orthorhombic Ac$_{3}$GaO$_{6}$ (actinium gallium oxide) (Cmc2$_{1}$) by ML-r²SCAN -> volume 17.3 Å³ per atom
trigonal Sn$_{3}$Sc$_{8}$GeTe$_{4}$ (P$\bar{3}$m1) by ML-r2SCAN+rVV10 -> reflectance (450 nm) 40.5 %